Surrogate-model predictions

ML-r2SCAN+rVV10 predicts that SiO2(001) (α-cristobalite structure) covered by TiAl(101) (remark: this method failed a lab check: a work of adhesion's change between two substrates) has a reversible work per unit area to separate the interface into two free surfaces of 2.42 J/m^2.

ML-r2SCAN+rVV10 gives YF3(001) (β-YF3 structure) covered by Hf(0001) (remark: this method failed a lab check: a work of adhesion's change between two substrates) a reversible work per unit area to separate the interface into two free surfaces of 1.35 J/m^2.

ML-r2SCAN+rVV10 gives Fm-3m TbAs(100) on Pm-3m HoTl(100) a work per unit area to separate the interface into two free surfaces of 2.04 J/m^2.

ML-r2SCAN+rVV10 predicts that P63/mmc Be(10-11) on P63/mmc Ta3AlC2(0001) has a work per unit area to separate the interface into two free surfaces of 4.68 J/m^2.

ML-r2SCAN+rVV10 gives cubic ScPt(110)/hexagonal Sm(0001) a work per unit area to separate the interface into two free surfaces of 2.53 J/m^2.

ML-r2SCAN+rVV10 predicts that cubic LiI(110)/monoclinic Ga2O3(100) has a work per unit area to separate the interface into two free surfaces of 0.35 J/m^2.

ML-r2SCAN+rVV10 gives Fm-3m SrO(100) on P4/nmm PbClF(001) a work per unit area to separate the interface into two free surfaces of 0.33 J/m^2.

ML-r2SCAN+rVV10 predicts that Fm-3m Au(111) on P42/nmc Nb4O5(201) has a work per unit area to separate the interface into two free surfaces of 1.65 J/m^2.

ML-r2SCAN+rVV10 predicts that P21/m Pt6Si5(001) on P4/mmm TaRu(110) has a work per unit area to separate the interface into two free surfaces of 4.37 J/m^2.

ML-r2SCAN+rVV10 predicts that monoclinic Nb2Se(001)/W(110) (Pm-3n) has a work per unit area to separate the interface into two free surfaces of 2.97 J/m^2.

ML-r2SCAN+rVV10 predicts that tetragonal Ba2ZrS4(001)/tetragonal BaMoO4(001) has a work per unit area to separate the interface into two free surfaces of 0.51 J/m^2.

ML-r2SCAN+rVV10 predicts that rhombohedral Ga2O3(01-12)/orthorhombic LaRhO3(110) has a work per unit area to separate the interface into two free surfaces of 2.15 J/m^2.

ML-r2SCAN+rVV10 predicts that orthorhombic YGe(001)/rhombohedral Cs2O(0001) (remark: this method failed a lab check: work of separation) has a work per unit area to separate the interface into two free surfaces of 0.33 J/m^2.

ML-r2SCAN+rVV10 gives cubic SrHg(110)/tetragonal NbAs(103) a work per unit area to separate the interface into two free surfaces of 1.57 J/m^2.

ML-r2SCAN+rVV10 gives Fm-3m ZrC(100) on Fm-3m NaF(100) (remark: this method failed a lab check: work of separation) a work per unit area to separate the interface into two free surfaces of 1.32 J/m^2.

ML-r2SCAN+rVV10 gives I4/m Nb5Te4(110) on R-3c LaAlO3(11-20) (remark: this method failed a lab check: work of separation) a work per unit area to separate the interface into two free surfaces of 0.79 J/m^2.

ML-r2SCAN+rVV10 predicts that TiSi-ended Ti5Si3(10−11) (Mn5Si3 structure) covered by La(001) (remark: this method has passed no lab check, and failed one on pairs that react) has a reversible work per unit area to separate the interface into two free surfaces of 2.62 J/m^2.

ML-r2SCAN+rVV10 gives WSi2(101) (molybdenum disilicide structure) covered by AgMg(110) (remark: this method has passed no lab check, and failed one on pairs that react) a reversible work per unit area to separate the interface into two free surfaces of 2.18 J/m^2.

ML-r2SCAN+rVV10 predicts that P4/mmm TaRu(101) on Pm-3m LaMg(110) has a work per unit area to separate the interface into two free surfaces of 2.81 J/m^2.

ML-r2SCAN+rVV10 predicts that cubic Th(100)/trigonal SrZn2P2(10-11) (remark: this method failed a lab check: work of separation) has a work per unit area to separate the interface into two free surfaces of 1.29 J/m^2.

ML-r2SCAN+rVV10 gives Mo-ended SrMoO3(001) (cubic perovskite structure) covered by TiN(001) (remark: this method has passed no lab check, and failed one on pairs that react) a reversible work per unit area to separate the interface into two free surfaces of 1.87 J/m^2.

ML-r2SCAN+rVV10 gives Ir(001) on SiO2(110) (rutile structure) (remark: this method failed a lab check: a work of adhesion's change between two substrates) a reversible work per unit area to separate the interface into two free surfaces of 0.92 J/m^2.

ML-r2SCAN+rVV10 predicts that tetragonal TiSb2(112)/cubic Sc3InN(111) has a work per unit area to separate the interface into two free surfaces of 2.48 J/m^2.

ML-r2SCAN+rVV10 gives cubic Pd(100)/orthorhombic TaB(111) a work per unit area to separate the interface into two free surfaces of 4.97 J/m^2.

ML-r2SCAN+rVV10 gives Fd-3m LaNi2(100) on Fd-3m Bi2Ir2O7(111) a work per unit area to separate the interface into two free surfaces of 3.44 J/m^2.

ML-r2SCAN+rVV10 predicts that BN(0001) (layered boron nitride structure) covered by CoAl(110) (remark: this method failed its lab check) has a reversible work per unit area to separate the interface into two free surfaces of 0.23 J/m^2.

ML-r2SCAN+rVV10 predicts that hexagonal ScB2(11-20)/cubic ScPt3(100) has a work per unit area to separate the interface into two free surfaces of 4.4 J/m^2.

ML-r2SCAN+rVV10 predicts that cubic LaMg3(111)/hexagonal Mg(10-10) has a work per unit area to separate the interface into two free surfaces of 1.67 J/m^2.

ML-r2SCAN+rVV10 gives cubic V(100)/hexagonal AuSn(10-11) a work per unit area to separate the interface into two free surfaces of 3.19 J/m^2.

ML-r2SCAN+rVV10 predicts that Cmcm Pd3Te2(021) on I4/mmm In(101) has a work per unit area to separate the interface into two free surfaces of 1.84 J/m^2.

ML-r2SCAN+rVV10 predicts that TaN(11-20) (P-6m2)/trigonal Sc2C(0001) has a work per unit area to separate the interface into two free surfaces of 3.28 J/m^2.

ML-r2SCAN+rVV10 predicts that orthorhombic ZrSi2(001)/tetragonal CsAgO(110) (remark: this method failed a lab check: work of separation) has a work per unit area to separate the interface into two free surfaces of 1.05 J/m^2.